Estimates for ideal, clean interfaces

V3Ge(100)/Cs2ZrCl6(100) stack by ML-estimated r²SCAN+rVV10 (remark: this method failed a lab check: work of separation) => work of separation 0.36 J m⁻²
Ibam SiSe2(010) on Fm-3m KF(100) by ML-estimated r²SCAN+rVV10 => work of separation 0.15 J m⁻²
SiC(111)A [F-43m]/RbAlF4(100) stack by ML-estimated r²SCAN+rVV10 => work of separation 0.99 J m⁻²
tetragonal MoO2(101)/PrHg(111) stack by ML-estimated r²SCAN+rVV10 => work of separation 2.72 J m⁻²